Estimates from a network trained on simulations for real and hypothetical materials (not first-principles results):

compound, method, interfacial energy γ [J/m²]
diamond (110)/Lu3Si5 interface, ML-r²SCAN, 3.57